# Estimates from a network trained on simulations for known or invented materials (not simulated directly)

| compound | method | remark | result |
|---|---|---|---|
| amorphous Si76Ta24 oxide | ML-DFT-HSE06 | a learned potential made the glass | predicted electronic gap counting tail states 5.4 eV |
| amorphous Si72Al22Ti6 oxynitride with 38% N | ML-DFT-HSE06 | a learned potential made the glass | predicted electronic gap counting tail states 3.3 eV |
| a-AlSiON (21.5 at.% Al, 17.6 at.% Si, 47.5 at.% O and 13.4 at.% N) | ML-DFT-HSE06 | a learned potential made the glass | predicted electronic gap counting tail states 4.5 eV |
| a-Te-S-Ga-Sb (35 at.% S, 19 at.% Ga and 3 at.% Sb, balance Te) | ML-DFT-HSE06 | a learned potential made the glass | predicted energy gap excluding band tails 1.5 eV |
| amorphous Al58Si28Ti14 oxide | ML-DFT-r2SCAN | a learned potential made the glass | predicted electronic gap counting tail states 3.1 eV |
| a-Se-Ge-Si (34 at.% Ge and 4 at.% Si, balance Se) | ML-r2SCAN+D3 | a learned potential made the glass | predicted energy gap excluding band tails 1.6 eV |
| amorphous S oxynitride with 27% N | ML-DFT-HSE06 | a learned potential made the glass | predicted electronic gap counting tail states 4.1 eV |
| a-S-Si-Ga-Se-Te (32 at.% Si, 10 at.% Ga, 7 at.% Se and 4 at.% Te, balance S) | ML-r2SCAN+D3 | a learned potential made the glass | predicted energy gap excluding band tails 2.3 eV |
| a-SiAlYON (18.6 at.% Si, 15.2 at.% Al, 4.2 at.% Y, 53.3 at.% O and 8.7 at.% N) | ML-DFT-r2SCAN | a learned potential made the glass | predicted electronic gap counting tail states 3.8 eV |
| amorphous yttrium magnesium titanium oxide (Mg/(Y+Mg+Ti) = 0.25, Ti/(Y+Mg+Ti) = 0.03) | ML-DFT-HSE06 | a learned potential made the glass | predicted electronic gap counting tail states 4.7 eV |
| a-SiAlON (20.7 at.% Si, 19.1 at.% Al, 40.3 at.% O and 19.9 at.% N) | ML-DFT-r2SCAN | a learned potential made the glass | predicted electronic gap counting tail states 3.5 eV |
| amorphous La48Y31Se11Ti10 oxide | ML-DFT-r2SCAN | a learned potential made the glass | predicted electronic gap counting tail states 3.5 eV |